# Values estimated by a neural network for possibly hypothetical materials

Calculations on the junction between NaTa<sub>0.5</sub>Sb<sub>0.5</sub>O<sub>3</sub> and SrTiO<sub>3</sub>, coherently strained to (001)-oriented SrZr<sub>0.75</sub>Sn<sub>0.25</sub>O<sub>3</sub> with an ML model of a dielectric-dependent hybrid + SOC (remark: this method failed a lab check) yield a ΔE<sub>v</sub> (first layer relative to the second layer) of -0.68 eV.